Estimates, from a fitted model

# ML-estimated workfunction [eV]; ML-estimated highest phonon frequency [cm-1]; ML-estimated Debye temperature [K]; ML-estimated thermal conductivity [W/(m K)]
C16H12N8PdPtO4 | 5.35 3492 240 2.8
LuInO₃ | 4.31 630 400 12
Cs₁.₆K₀.₄AgBiBr₆ | 4.96 183 140 0.31
NbTe₃ | 4.60 232 190 9
Tb₀.₁La₀.₉B₆.₀₉ | 2.91 1197 720 90
CoSbS₄ | 4.91 437 290 3.5
AsSi₂ | 4.73 490 400 26
Sc₀.₂In₀.₈HO₂ | 4.97 1951 450 3.1
MgGa₃Se₄ | 5.13 336 220 7.2
La₀.₉₅Pr₀.₀₅Si₂ | 3.67 424 350 23
Ge₀.₀₂Si₀.₉₈C | 5.20 882 1100 190
Ta₃Se₄ (C2/m) | 4.46 266 230 1.8
Cu₆Au₅ | 4.99 201 230 190
Ca₀.₄Ba₃.₆As₂.₆ (I-43d) | 2.73 183 180 0.74
ZnCdC₄(ON)₄ | 5.31 2052 280 2.4
Pd₂O | 5.15 505 250 12
SrCu | 2.66 170 170 50
Te₂As | 5.00 189 170 7.8
Y₆Ti₆S₂₃ | 5.12 398 340 1.3
SrMg₆ | 3.20 289 340 34
LiLa | 2.87 231 190 20
BaZr₆ | 2.81 199 230 9
Sc₂Se₃ | 4.67 284 300 2.9
NbCoNiBi₃O₉ | 5.09 747 330 1.4